Estimated by a model fitted to DFT

At the surrogate HSE06 level, Be migration by the interstitial mechanism in SnO (space group P4/nmm) (tetragonal, charge +2) shows an energy barrier for diffusion (excluding formation) of 0.8 eV.

According to ML-estimated r2SCAN, mobile interstitial Mn in charge state +1 in HfO2 (monoclinic) has a rate-limiting migration barrier of 2.99 eV.